Calculated results with some random noise added

| Formula | Symmetry | System | Theory | Thermodynamic charge transition level (+1/0) from the valence band [eV] |
|---|---|---|---|---|
| monoclinic HfO2 | P21/c | vacant O site with a vacancy on the O sublattice as its nearest neighbour | approximate HSE06 | 4.54 |